{"formula": "tetragonal Ba3Sn3N4", "sg": "P4/nmm", "xc": "ML-DFT-r2SCAN", "rigidity modulus [GPa]": 27.4}
{"formula": "AlMoO4F", "sg": "P21/c", "case": "interstitial H", "xc": "ML-DFT-HSE06", "remark": "further charges may be stable", "(+1/0) thermodynamic transition level above the valence band edge [eV]": 3.48}
{"formula": "WC on F-terminated diamond(111)", "xc": "ML-r2SCAN with HSE06 band edges", "remark": "this method failed a lab check", "Schottky barrier to the conduction band [eV]": 1.12}
{"formula": "tetragonal magnesium orthogermanate", "sg": "P4122", "xc": "ML-r2SCAN0", "remark": "without LO-TO splitting", "highest Γ-point phonon frequency [cm⁻¹]": 763}